These calculated values have been blurred a little, so none is exact

BN in F-43m, Ga migration by the vacancy mechanism, zinc-blende, on B's site, paired with a vacancy of B, charge -3 by approximate DFT-r2SCAN => 3D migration energy barrier E_m 3.09 eV
hexagonal GaN in P6_3mc, No. 186, interstitial W (W_{i}) diffusion, wurtzite, charge state +2, unpaired electrons: 2 by approximate DFT-r2SCAN => ΔE_m for migration in the (0 0 1) plane 1.3 eV